Surrogate-model predictions

With ML-estimated r2SCAN, we obtain for Fe interstitial with charge 0 in HfO2 (P21/c) (monoclinic) a diffusion barrier of 2.33 eV.

With ML-r2SCAN, we obtain for the 0 state of Co_i in AlAs (F-43m) (zinc-blende) a migration barrier of 0.44 eV.

Calculations on the +5 state of mobile interstitial Bi in Al2O3 (R-3c) (corundum) with ML-r2SCAN yield a migration energy of 4.67 eV.

Calculations on interstitial N atoms, q = +5 in SnO2 (rutile) with ML-predicted r2SCAN yield a migration barrier of 1.06 eV.

With estimated r2SCAN, we obtain for Ta on Zn moving with a neighbouring V_Zn, q = +1 in zinc-blende ZnTe an activation energy for migration of 1.6 eV.

With ML-r2SCAN, we obtain for C_N bound to a nearest-neighbour N vacancy in the +2 charge state in Si2N2O (Cmc21) (orthorhombic) a migration energy of 3.83 eV.

Calculations on Co(i) carrying total charge +1 in In2O3 (Ia-3) (bixbyite) with estimated r2SCAN yield an activation energy for migration of 0.82 eV.

With estimated HSE06, we obtain for the -1 state of B_Zn–V_Zn pair in wurtzite ZnO a hopping barrier for long-range diffusion of 2.1 eV.

Calculations on interstitial vanadium diffusion in 4H-SiC (q = 0) with estimated DFT-r2SCAN yield a migration barrier of 2.81 eV.

With estimated r2SCAN, we obtain for interstitial Zr diffusion in La2O3 (P-3m1) (hexagonal, charge +2) a migration barrier of 1.7 eV.

With estimated r2SCAN, we obtain for vacancy-assisted Sc on Mo sites (with V_Mo) in bcc Mo a migration barrier of 1.54 eV.

Calculations on the Mo interstitial in charge state +2 in Cu2O (cuprite) with ML-predicted r2SCAN yield a kinetic barrier to long-range diffusion of 0.83 eV.

Calculations on H migration by the vacancy mechanism in Ir (Fm-3m) (fcc, on Ir's site, paired with a vacancy of Ir) with estimated r2SCAN yield a migration barrier of 0.99 eV.

With ML-HSE06, we obtain for Se_int^0 in rhombohedral LiTaO3 a migration barrier of 0.83 eV.

With ML-estimated HSE06, we obtain for C on O moving with a neighbouring V_O with charge 0 in ZrSiO4 (I41/amd) (zircon-type) a migration barrier of 2.22 eV.

With ML-r2SCAN, we obtain for substitutional Cr on the Si sublattice diffusing with a Si vacancy carrying total charge +3 in Si (diamond-cubic) a long-range migration barrier of 1.84 eV.

Calculations on the -1 state of Cl on interstitial sites in WS2 (bulk 2H) with estimated r2SCAN yield a rate-limiting migration barrier of 0.97 eV.

With ML-HSE06, we obtain for Nb on Cd moving with a neighbouring V_Cd in charge state +1 in CdTe (F-43m) (zinc-blende) a migration energy of 1.47 eV.

With ML-predicted r2SCAN, we obtain for I on the P site paired with a P vacancy, q = +3 in GaP (zinc-blende) a kinetic barrier to long-range diffusion of 2.83 eV.

With ML-predicted r2SCAN, we obtain for S on interstitial sites in charge state +2 in BeO (wurtzite) an energy barrier for diffusion (excluding formation) of 2.05 eV.

With ML-estimated HSE06, we obtain for N atom at an interstitial site with charge +1 in hafnon, HfSiO4 a migration barrier of 2.13 eV.

With ML-predicted r2SCAN, we obtain for the Nb_Zn-V_Zn pair with charge -1 in ZnSe (F-43m) (zinc-blende) a migration energy of 1.68 eV.

Calculations on interstitially diffusing Hf in charge state +4 in GaAs (F-43m) (zinc-blende) with estimated HSE06 yield a diffusion barrier of 2.37 eV.

With ML-estimated r2SCAN, we obtain for the +4 state of Ge on interstitial sites in YF3 (Pnma) (orthorhombic) a migration energy of 1.99 eV.

With ML-r2SCAN, we obtain for N on interstitial sites [+3] in rock-salt MgO an energy barrier for diffusion (excluding formation) of 1.27 eV.

Calculations on interstitially diffusing Ta in charge state +3 in SiGe, ordered as zinc blende (the real alloy is random) with estimated r2SCAN yield a kinetic barrier to long-range diffusion of 1.83 eV.

Calculations on the +2 state of diffusing W interstitials in SnO (P4/nmm) (tetragonal) with surrogate r2SCAN yield a migration barrier of 1.13 eV.

With ML-predicted r2SCAN, we obtain for vacancy-assisted Mn on C sites (with V_C) with charge -1 in C (diamond-cubic) a diffusion barrier of 7.43 eV.

Calculations on C on O moving with a neighbouring V_O carrying total charge 0 in GeO2 (P3121) (α-quartz) with surrogate r2SCAN yield a diffusion barrier of 3.1 eV.

With ML-predicted r2SCAN, we obtain for interstitial K atoms with charge +1 in InP (zinc-blende) a migration enthalpy of 1.16 eV.

Calculations on the +3 state of interstitial Br in WSe2 (P63/mmc) (bulk 2H) with ML-HSE06 yield a migration barrier of 1.36 eV.

With ML-estimated HSE06, we obtain for Sb(i)^+3 in CaF2 (Fm-3m) (fluorite-type) a migration barrier of 1.92 eV.